hexagonal ScCrAl (space group P6̄2m) by ML-r²SCAN => wavelength (dip in reflectance) 476 nm